Machine-learning estimates, not calculations

| Formula | Functional | Remark | W_sep [J/m^2] |
|---|---|---|---|
| hexagonal Be(0001)/tetragonal WSi2(110) junction | surrogate r2SCAN+rVV10 | - | 3.12 |
| orthorhombic Ni3B(001)/orthorhombic Pd7Se4(110) junction | surrogate r2SCAN+rVV10 | - | 3.37 |
| cubic LaRu2(110)/tetragonal HgCdTe2(112) [zincblende (110)] junction | surrogate r2SCAN+rVV10 | this method failed a lab check: work of separation | 1.97 |
| Cmcm CaAg(001) on P63/mmc Hf(10-10) | surrogate r2SCAN+rVV10 | - | 2.1 |
| cubic CeO2(110)/rhombohedral TiNb3O6(10-11) junction | surrogate r2SCAN+rVV10 | - | 2.16 |
| spinel Co3O4(100)/tetragonal Ba2SnO4(001) junction | surrogate r2SCAN+rVV10 | - | 1.73 |
| P63/mmc AlTi4N3(0001) on I4/mcm Zr2Ni(110) | surrogate r2SCAN+rVV10 | - | 3.94 |
| cubic GaN(111)A/β-Zr2N2S(0001) junction | surrogate r2SCAN+rVV10 | - | 3.11 |
| half-Heusler DyNiSb(110)/chalcopyrite CuAlTe2(110) junction | surrogate r2SCAN+rVV10 | - | 1.42 |
| 1T-PtTe2(0001)/monoclinic As2Te3(001) junction | surrogate r2SCAN+rVV10 | this method failed a lab check: work of separation | 0.34 |
| orthorhombic NiGe(001)/tetragonal YPO4(100) junction | surrogate r2SCAN+rVV10 | this method failed a lab check: work of separation | 0.54 |
| R-3m RbHoO2(10-14) on P-3m1 MgCl2(0001) | surrogate r2SCAN+rVV10 | - | 0.28 |
| orthorhombic NiSi(001)/tetragonal FePd(101) junction | surrogate r2SCAN+rVV10 | - | 3.32 |
| Rh(111) coating on TiO2-terminated BaTiO3(001) | surrogate r2SCAN+rVV10 | this method failed a lab check: a work of adhesion's change between two substrates | 1.78 |
| hexagonal Sr(0001)/hexagonal Hf(0001) junction | surrogate r2SCAN+rVV10 | - | 1.83 |
| orthorhombic FeAl3Si2(110)/monoclinic Te2O5(10-1) junction | surrogate r2SCAN+rVV10 | this method failed a lab check: work of separation | 3.2 |